Surrogate-model predictions for real and hypothetical materials (not first-principles results)

formula; space group; case; functional; remark; result
PuBaK2HO5; Pm, #6; (110) facet; ML-r²SCAN; -; ionization potential (IP) 4.0 eV
Al2CoMn; P4/mmm, #123; (102) facet; an ML model of the study of adsorption in HSE06 (starting from r2SCAN's structures); -; hydrogen adsorption energy calculated with the HSE06 hybrid functional -0.7 eV
CdSe; P63mc; -; ML-r2SCAN+rVV10; -; Tr(κL)/3 of the isotopically pure material at 300 K (BTE, r2SCAN functional) 5 W/m·K
(Ga,Ho)Ox-inserted amorphous SiO2/HfO2 (inserted cations: 75% Ga, 25% Ho); -; -; ML-r²SCAN; "a learned potential made the glass; this method failed a lab check; the HfO2 is largely crystalline"; ΔVt -0.02 V